Ta₂N(101̄0)/t-HfO₂(100) stack; ML-r²SCAN+rVV10 (remark: this method failed a lab check); ideal work of separation (W_sep) 2.75 J/m^2
FeAl₃Si₂(001)/YB₄(001) stack; ML-r²SCAN+rVV10 (remark: this method failed a lab check); ideal work of separation (W_sep) 3.67 J/m^2